Surrogate-model predictions for real and hypothetical materials:

ordered YSn<sub>0.5</sub>Si<sub>0.5</sub> (P2<sub>1</sub>/m) by ML-r²SCAN → reflectance (633 nm) 41.3 %
Pd12Cu3Os (P4/mmm) by ML-r²SCAN → interband ε2 (3 eV) 11.1
ordered GeTe<sub>0.5</sub>Se<sub>0.5</sub> (R3m) by ML-r2SCAN+rVV10 → reflectance (dip in reflectance) 46.4 %
Ra<sub>2</sub>NaF<sub>8</sub> (radium sodium fluoride) (Immm) by ML-r²SCAN → net magnetic moment 0.105 μB per atom
PbMgS<sub>2</sub> (lead magnesium sulfide) (R-3m) by ML-DD-r2SCANH with spin-orbit coupling → excess of the least direct gap over the band gap by DD-r2SCANH 0.513 eV
MgAgAs-type DyPdSb by ML-r²SCAN → hole polaron binding 2.20 meV
Co<sub>2</sub>CuNi<sub>2</sub>Ir<sub>3</sub>Pt<sub>16</sub> (P2/m) by ML-r²SCAN → lowest plasma frequency 3.15 eV
HfCrSi (hafnium chromium silicide) (Pnma) by ML-r²SCAN → net magnetic moment 0.000 μB per atom